Output of a DFT surrogate for known or invented materials (not simulated directly).

ML-r2SCAN+rVV10 predicts that Be4HgSe5 (No. 1) has a total magnetic moment per atom of 0.000 μB per atom.